Approximate values: calculated results with some random noise added.

If approximate HSE06 + SOC is used for the interface of Al0.875Ga0.125As0.875P0.125 with GaAs grown on GaAs(001), the resulting electron barrier from the first layer into the second is about 0.0 eV.
As for Cu at an interstitial site paired with Hf-site Ca in monoclinic hafnium dioxide (P21/c), the transition level above valence band (-1/-3) with approximate PBE0 comes out at 5.67 eV.
We consider TiO2(110) [P42/mnm]/triclinic In4Sn3O12(01-1), for which the approximate r²SCAN+rVV10 with HSE06 band edges conduction offset (film less substrate) is about 1.01 eV.
The predicted electron barrier from the lower sheet into the upper for PtSSe on Mo0.75W0.25Se2, using approximate r²SCAN+rVV10 with HSE06 band edges, is -0.2 eV.
The table lists the approximate r2SCAN vacancy formation energy for In migration by the vacancy mechanism in Ir (Fm-3m, fcc, on Ir's site, paired with a vacancy of Ir) as 1.85 eV.
The approximate HSE06 transition level above valence band (+7/+5) for Ga-site Ge paired with O-site C in monoclinic gallia (remark: the host may rearrange around C_O–Ge_Ga(+7); C_O–Ge_Ga(+7) may not be converged; C_O–Ge_Ga(+5) may not be converged; the host may rearrange around C_O–Ge_Ga(+5)) is 0.77 eV.
Turning to Si in the Ni matrix (T = 750 K), the approximate r2SCAN free energy of segregation to grain boundaries amounts to -0.3 eV.
Method: approximate r²SCAN+rVV10 with HSE06 band edges; property: conduction offset (film less substrate); structure: orthorhombic ScAlN2(010) [wurtzite (10-10)]/rhombohedral RbTbS2(10-11) (remark: 4f levels left out); value: 2.55 eV.
The value we adopt for the approximate HSE06 migration barrier (in all three dimensions) of interstitial Ar (Ar_i) diffusion in gallium(III) phosphide (q = 0) is about 0.99 eV.
Q: What is the approximate HSE06 transition level above valence band (+1/0) for a vacancy on the O sublattice paired with O-site N in monoclinic hafnium dioxide (P21/c)? A: about 4.5 eV.
We consider Al-site Zr paired with Al-site Ga in aluminium nitride, for which the approximate r2SCAN transition level above valence band (+1/0) is 4.43 eV.
What does approximate PBE0 give for the binding energy (positive if they attract) (Si_Hf(0) + Si_Hf(0) → Si_Hf–Si_Hf(0)) of a Si-on-Hf antisite defect paired with a Si-on-Hf antisite defect in hafnon (hafnium orthosilicate)? about 1.0 eV.
